Machine-learning estimates (not first-principles results).

Compound	Space group	Method	ΔEf [eV/atom]
Pd4Zn2Pb3	C2/m	ML-DFT (r2SCAN)	-0.28
orthorhombic Ba2Ge2O7	#74	ML-r2SCAN+rVV10	-2.10